Rough figures, taken from calculations and perturbed at random

Calculations on a V_O vacancy in alpha-quartz SiO2 with approximate HSE06 yield a transition level above valence band (+2/0) of 2.42 eV.

With approximate HSE06, we obtain for a V_O vacancy beside a fluorine atom occupying an oxygen site in hexagonal La2O3 [P-3m1] a E(+2/+1) − E_VBM of 4.25 eV.

With approximate HSE06, we obtain for C on O's site next to F on O's site in HfO2 [Pca21] a thermodynamic +4/+2 level above the valence band of 2.94 eV.

With approximate HSE06, we obtain for the F_S substitutional defect paired with interstitial H at nearest-neighbour distance in bulk 2H-MoS2 a transition level above valence band (0/-1) of 1.68 eV.